Estimated by a model fitted to DFT

| formula | symmetry | case | method | remark | result |
|---|---|---|---|---|---|
| wurtzite GaN | - | Cd dopant on a Ga site adjacent to a Se dopant on a N site | ML-predicted DFT-HSE06 | - | binding energy (positive if they attract) (Fermi level at the conduction band's bottom) 0.56 eV |
| monoclinic HfO2 | P21/c | B on Hf's site next to Ba on Hf's site | ML-DFT-HSE06 | - | binding energy (positive if they attract) (B_Hf(-1) + Ba_Hf(-2) → B_Hf–Ba_Hf(-3)) 0.98 eV |
| ZB GaAs | - | N dopant on an As site adjacent to a Ta dopant on a Ga site | estimated DFT-HSE06 | - | binding energy (positive if they attract) (Fermi level at the valence band's top) -0.07 eV |
| diamond cubic Si | - | substitutional C adjacent to the vanadium interstitial | surrogate DFT-HSE06 | - | binding energy (positive if they attract) (C_Si(0) + vanadium_i(+1) → C_Si–vanadium_i(+1)) 0.08 eV |
| monoclinic Ga2O3 | - | Li interstitial adjacent to interstitial O | ML-predicted DFT-HSE06 | - | binding energy (positive if they attract) (Li_i(+1) + O_i(0) → Li_i–O_i(+1)) 0.31 eV |
| hexagonal La2O3 | - | Be dopant on a La site adjacent to a Re dopant on a La site | ML-predicted DFT-HSE06 | shallow levels aren't counted | transition level above valence band (-3/-4) 5.12 eV |
| C54 TiSi2 | - | diffusion of Si-site Mo via Si vacancies | estimated DFT-r2SCAN | - | migration barrier 2.01 eV |
| bixbyite In2O3 | Ia-3 | Na on In's site next to Si on O's site | surrogate DFT-HSE06 | - | binding energy (positive if they attract) (Na_In(-2) + Si_O(+4) → Na_In–Si_O(+2)) 4.37 eV |
| zircon (ZrSiO4) | - | Hf dopant on a Si site adjacent to the Si vacancy | surrogate DFT-HSE06 | shallow levels aren't counted | transition level below conduction band (0/-1) 4.2 eV |
| HfZrO4 | Pc | P on Hf's site next to a vacancy of Hf, an ordered alloy | estimated DFT-HSE06 | shallow levels aren't counted | transition level above valence band (-3/-5) 4.96 eV |
| 4H-SiC | P63mc, no. 186 | Sc dopant on a Si site adjacent to the Co interstitial | ML-DFT-HSE06 | - | binding energy (positive if they attract) (Sc_Si(-1) + Co_i(0) → Sc_Si–Co_i(-1)) 0.58 eV |
| cassiterite (SnO2) | - | Ge dopant on a Sn site adjacent to the F interstitial | ML-estimated DFT-HSE06 | shallow levels aren't counted | transition level above valence band (0/-1) 1.24 eV |